Surrogate-model predictions

tungsten diselenide (0001) [P63/mmc]/indium vanadate (010) [Cmcm] junction by surrogate r2SCAN+rVV10 → ideal work of separation 0.38 J/m2
NiAl(110) on Ta-ended TaN(0001) (tungsten carbide structure) by surrogate r2SCAN+rVV10 (remark: this method has passed no lab check, and failed one on pairs that react) → ideal work of separation 4.71 J/m2
CoGa(110) [Pm-3m]/cadmium sulfide (110) [F-43m] junction by surrogate r2SCAN+rVV10 (remark: this method failed a lab check: work of separation) → ideal work of separation 1.31 J/m2
SrMg2N2(0001) [P-3m1]/gold(I) iodide (001) [P42/ncm] junction by surrogate r2SCAN+rVV10 → ideal work of separation 0.34 J/m2
PtTe(0001) [R-3m]/tungsten mononitride (0001) [P-6m2] junction by surrogate r2SCAN+rVV10 → ideal work of separation 2.27 J/m2
gadolinium tantalate (010) [P2/c]/SmSI(0001) [R-3m] junction by surrogate r2SCAN+rVV10 → ideal work of separation 0.26 J/m2
P63/mmc C(0001) on Pm-3m TbZn(100) by surrogate r2SCAN+rVV10 → ideal work of separation 1.49 J/m2
TiGa3(101) [I4/mmm]/dimolybdenum carbide (010) [Pbcn] junction by surrogate r2SCAN+rVV10 → ideal work of separation 4.22 J/m2
ScPt3(110) [Pm-3m]/copper indium oxide (11-20) [R-3m] junction by surrogate r2SCAN+rVV10 (remark: this method failed a lab check: work of separation) → ideal work of separation 2.73 J/m2
niobium(100) [Im-3m]/bismuth oxyselenide (112) [I4/mmm] junction by surrogate r2SCAN+rVV10 (remark: this method failed a lab check: work of separation) → ideal work of separation 3.33 J/m2
gallium arsenide (110) [F-43m]/gallium germanium telluride (0001) [R-3m] junction by surrogate r2SCAN+rVV10 → ideal work of separation 0.22 J/m2
titanium monosilicide (110) [Pnma]/cadmium sulfide (110) [F-43m] junction by surrogate r2SCAN+rVV10 (remark: this method failed a lab check: work of separation) → ideal work of separation 1.21 J/m2
titanium(0001) in contact with BaO-ended barium titanate (001) by surrogate r2SCAN+rVV10 (remark: this method failed a lab check: a work of adhesion's change between two substrates) → ideal work of separation 1.4 J/m2
F-43m BAs(100) on P4/mmm K2PdCl4(001) by surrogate r2SCAN+rVV10 → ideal work of separation 0.43 J/m2
titanium monosilicide (210) [Pnma]/V3Sb(100) [Pm-3n] junction by surrogate r2SCAN+rVV10 → ideal work of separation 3.73 J/m2
Be(0001) on Ga2O3(010) (β-gallia structure) by surrogate r2SCAN+rVV10 (remark: this method failed a lab check: a work of adhesion's change between two substrates) → ideal work of separation 2.29 J/m2